{"formula": "As2Ge", "sg": "#55", "case": "(201) surface plane", "xc": "ML-r²SCAN+rVV10", "ionization potential (IP) [eV]": 5.21}